compound & symmetry & theory & result \\
\hline
rhombohedral Sc$_{3}$YO$_{6}$ & R3 & ML-HSE06 & estimated band gap 6.12 eV \\
trigonal Ta$_{2}$V$_{4}$O$_{9}$ & P321 & ML-r²SCAN+U and HSE06 & static dielectric constant 13.9 \\